Estimates for ideal, clean interfaces

{"compound": "body-centered cubic Mo(100)/cubic perovskite RbCaF3(110) interface", "method": "surrogate r2SCAN+rVV10", "remark": "this method failed a lab check: work of separation", "interfacial work of separation [J/m²]": 0.93}
{"compound": "B2 SmRh(100)/tetragonal ZnGeAs2(110) interface", "method": "surrogate r2SCAN+rVV10", "remark": "this method failed a lab check: work of separation", "interfacial work of separation [J/m²]": 2.65}
{"compound": "hexagonal Ti(10-11)/tetragonal Ba2HfS4(110) interface", "method": "surrogate r2SCAN+rVV10", "remark": "this method failed a lab check: work of separation", "interfacial work of separation [J/m²]": 2.12}
{"compound": "B1 LaBi(100)/B1 LiH(100) interface", "method": "surrogate r2SCAN+rVV10", "remark": "this method failed a lab check: work of separation", "interfacial work of separation [J/m²]": 0.4}
{"compound": "orthorhombic NiGe(101)/hexagonal Cr2AlC(10-10) interface", "method": "surrogate r2SCAN+rVV10", "interfacial work of separation [J/m²]": 2.34}
{"compound": "fcc Cu(111)/tetragonal PdS(001) interface", "method": "surrogate r2SCAN+rVV10", "remark": "this method failed a lab check: work of separation", "interfacial work of separation [J/m²]": 2.07}
{"compound": "cubic RuAl(100)/tetragonal TbPO4(110) interface", "method": "surrogate r2SCAN+rVV10", "remark": "this method failed a lab check: work of separation", "interfacial work of separation [J/m²]": 1.39}
{"compound": "P-62m Pd2Si(11-21) on P63/mmc Tb(10-10)", "method": "surrogate r2SCAN+rVV10", "interfacial work of separation [J/m²]": 3.25}
{"compound": "hexagonal Zr5Si3(10-10)/rhombohedral B13C2(01-12) interface", "method": "surrogate r2SCAN+rVV10", "interfacial work of separation [J/m²]": 4.55}
{"compound": "P42/mnm TaO2(101) on Pm-3m FeRh(110)", "method": "surrogate r2SCAN+rVV10", "interfacial work of separation [J/m²]": 2.24}
{"compound": "γ-Ni(111)/trigonal MgCl2(0001) interface", "method": "surrogate r2SCAN+rVV10", "remark": "this method failed a lab check: work of separation", "interfacial work of separation [J/m²]": 0.32}
{"compound": "hexagonal Ti2AlC(0001)/cubic LaH2(111) interface", "method": "surrogate r2SCAN+rVV10", "interfacial work of separation [J/m²]": 2.24}
{"compound": "R-3m LiPb(01-12) on F-43m LuNiSb(110)", "method": "surrogate r2SCAN+rVV10", "remark": "this method failed a lab check: work of separation", "interfacial work of separation [J/m²]": 1.43}
{"compound": "anti-ThCr2Si2-type La2BiO2(103)/body-centered cubic Li(110) interface", "method": "surrogate r2SCAN+rVV10", "interfacial work of separation [J/m²]": 1.03}
{"compound": "hexagonal NbAu2(11-20)/tetragonal BaNb7O9(001) interface", "method": "surrogate r2SCAN+rVV10", "interfacial work of separation [J/m²]": 1.76}
{"compound": "rhombohedral KLaTe2(10-14)/cubic SiC2N4(100) interface", "method": "surrogate r2SCAN+rVV10", "interfacial work of separation [J/m²]": 0.52}
{"compound": "face-centered cubic Au(111)/CsCl-type PrMg(100) interface", "method": "surrogate r2SCAN+rVV10", "interfacial work of separation [J/m²]": 2.9}
{"compound": "P21/m HfTe3(001) on Im-3m W(110)", "method": "surrogate r2SCAN+rVV10", "interfacial work of separation [J/m²]": 1.77}
{"compound": "Pnma P2O5(100) on F-43m AlSb(110)", "method": "surrogate r2SCAN+rVV10", "interfacial work of separation [J/m²]": 0.25}
{"compound": "rhombohedral Ni3S2(10-11)/hexagonal YB2(10-10) interface", "method": "surrogate r2SCAN+rVV10", "interfacial work of separation [J/m²]": 3.06}
{"compound": "defect chalcopyrite ZnAl2Se4(100)/trigonal Cs2PtC2(10-10) interface", "method": "surrogate r2SCAN+rVV10", "interfacial work of separation [J/m²]": 0.31}
{"compound": "orthorhombic Na2PtO2(001)/orthorhombic perovskite BaTiO3(010) interface", "method": "surrogate r2SCAN+rVV10", "interfacial work of separation [J/m²]": 0.7}
{"compound": "I4/mmm WSi2(110) on P6/mmm SrPd5(10-10)", "method": "surrogate r2SCAN+rVV10", "interfacial work of separation [J/m²]": 3.74}
{"compound": "tetragonal CuAu(101)/CrVO4-type InVO4(010) interface", "method": "surrogate r2SCAN+rVV10", "remark": "this method failed a lab check: work of separation", "interfacial work of separation [J/m²]": 0.88}